Surrogate-model predictions

monoclinic HfO2, single P atom replacing O in the first coordination shell of one C atom in place of a host Hf atom by ML-estimated HSE06 -> binding energy of the +5 complex 4.12 eV